Predictions of a model fitted to DFT for materials that may not exist.

| crystal | space group | theory | result |
|---|---|---|---|
| orthorhombic YCuPdS4 | Fmmm | ML-r2SCAN+rVV10 | calculated density 4.7 g/cc |
| tetragonal LaRuPd4Sn2 | P4/mmm | ML-r2SCAN | luminous transmittance of a 10 nm thick film 27 % |